Machine-learning estimates, not calculations

According to estimated HSE06, the chlorine–lithium complex (Cl_{i}–Li_{Ga}) in GaN (remark: shallow levels aren't counted) has a transition level above valence band (+1/0) of 0.47 eV. According to estimated HSE06, the zinc–nitrogen complex (ZnY–NO) in cubic O3Y2 [No. 206] has a binding energy (positive if they attract) (N_O(+4) + Zn_Y(+1) → N_O–Zn_Y(+5)) of 1.51 eV. At the ML-predicted HSE06 level, the oxygen–rhenium complex (O_{i}–Re_{Mo}) in molybdenite (MoS2) [No. 194] shows a binding energy (positive if they attract) (Fermi level at the conduction band's bottom) of 0.02 eV. According to ML-estimated HSE06, Ga on O's site next to In on Al's site in alpha-Al2O3 [R-3c] (remark: shallow levels aren't counted) has a transition level below conduction band (-2/-3) of 0.13 eV. At the surrogate r2SCAN level, Ru migration by the interstitial mechanism in InGaAs2 [P-4m2] (ordered zinc-blende, charge +2) shows a migration barrier of 0.98 eV. At the estimated HSE06 level, Re on Si's site next to Zn on Si's site in beta-Si3N4 [P63/m] shows a binding energy (positive if they attract) (Fermi level at mid-gap) of 1.43 eV. According to estimated HSE06, the hydrogen–beryllium complex (H_{i}–Be_{Ge}) in rutile GeO2 [No. 136] (remark: shallow levels aren't counted) has a transition level above valence band (0/-1) of 0.85 eV. According to ML-r2SCAN, migration of the La_{Ga}–V_{Ga} pair in GaP (3- charge state) has a migration barrier of 2.47 eV. According to ML-estimated HSE06, the fluorine–titanium complex (F_{i}–Ti_{Ge}) in Ge (remark: shallow levels aren't counted) has a transition level above valence band (+1/-1) of 0.19 eV. At the ML-estimated HSE06 level, the tin–germanium complex (SnHf–GeSi) in zircon-type HfO4Si shows a binding energy (positive if they attract) (Ge_Si(+1) + Sn_Hf(0) → Ge_Si–Sn_Hf(+1)) of 0.08 eV. At the ML-predicted r2SCAN level, migration of the I_{C}–V_{C} pair in 3C-CSi [No. 216] (2- charge state) shows a migration barrier of 4.82 eV. According to estimated HSE06, the iron–boron complex (FeAl–BAl) in AlN (remark: shallow levels aren't counted) has a transition level above valence band (+1/0) of 0.71 eV. According to ML-estimated r2SCAN, nickel diffusing interstitially in InP (1+ charge state) has a migration barrier of 0.53 eV. At the ML-estimated r2SCAN level, sulfur diffusing interstitially in SeZn (neutral charge state) shows a migration barrier of 0.66 eV. At the estimated HSE06 level, a vanadium interstitial neighboring boron at a substitutional site in Si shows a binding energy (positive if they attract) (Fermi level at mid-gap) of 0.82 eV. At the ML-predicted HSE06 level, the sulfur–boron complex (SAs–BAl) in AlAs shows a binding energy (positive if they attract) (between neutral defects) of -0.07 eV. According to ML-HSE06, the tellurium–aluminum complex (TeO–AlHf) in polar orthorhombic HfO2 [No. 29] (remark: shallow levels aren't counted) has a transition level above valence band (+3/+1) of 1.7 eV. According to ML-predicted HSE06, P on Cu's site next to interstitial Cr in Cu2O [Pn-3m] has a binding energy (positive if they attract) (Fermi level at the conduction band's bottom) of -0.57 eV. According to estimated HSE06, the zirconium–bromine complex (ZrSi–BrO) in α-quartz O2Si [No. 154] has a binding energy (positive if they attract) (Fermi level at the conduction band's bottom) of 0.58 eV. According to surrogate HSE06, the iron–arsenic complex (Fe_{i}–As_{Zr}) in ordered Hf0.5Zr0.5O2 [No. 7] (modeled as an ordered alloy) (remark: shallow levels aren't counted) has a transition level above valence band (-3/-4) of 5.42 eV. At the ML-estimated HSE06 level, the oxygen–chlorine complex (ON–ClN) in h-BN (remark: shallow levels aren't counted) shows a transition level below conduction band (0/-1) of 0.95 eV. According to ML-estimated HSE06, the sodium–carbon complex (NaMg–CO) in MgO has a binding energy (positive if they attract) (C_O(+6) + Na_Mg(-1) → C_O–Na_Mg(+5)) of 3.12 eV. At the ML-estimated HSE06 level, the phosphorus–oxygen complex (PGa–OAs) in AsGa (remark: shallow levels aren't counted) shows a transition level above valence band (+1/-1) of 1.21 eV. At the surrogate HSE06 level, the copper–lithium complex (Cu_{i}–Li_{Zn}) in OZn shows a binding energy (positive if they attract) (Li_Zn(-1) + Cu_i(+2) → Li_Zn–Cu_i(+1)) of 1.79 eV.